Neural-network predictions for materials that may not exist:

B22P3Se4 (space group No. 164) | ML-HSEsol | optical permittivity ε_opt: 6.06
K16La8CeNp7S32 (space group P-1) | ML-r2SCAN meta-GGA | optical permittivity ε_opt: 4.93